# Machine-learning estimates for known or invented materials (not calculations)

Ta(110)/PbF2(110) (fluorite structure) interface | ML-r2SCAN+rVV10 with HSE06 band edges | ΦBn: 2.19 eV
monoclinic GaLiS2 (C2/m, No. 12) | ML-r2SCAN+rVV10 (remark: without LO-TO splitting) | top zone-centre optical mode: 430 cm⁻¹
Sr2Co4InSn3 (P-4m2) | ML-r2SCAN meta-GGA | shear modulus μ: 34.7 GPa
monolayer arsenene on NbC(100) | ML-r2SCAN+rVV10 | unrelaxed W_sep: 0.82 J/m^2
Pnma CaZrO3(100) on R-3c LaAlO3(10-14) | ML-r2SCAN+rVV10 (remark: this method failed a lab check) | work per unit area to separate the interface into two free surfaces: 3.34 J/m^2
interface of InP with In0.0625Al0.3125Ga0.625Sb on GaSb(001) | ML-HSE06+SOC (remark: this method failed a lab check) | valence-band edge of InP above that of In0.0625Al0.3125Ga0.625Sb: -0.73 eV
interface between MoNi4 and CdSe(0001) | ML-r2SCAN meta-GGA | interface energy: 1.09 J/m^2
Pd(111)/ThO2(111) (fluorite structure) interface | ML-r2SCAN+rVV10 with HSE06 band edges | ΦBn: 3.15 eV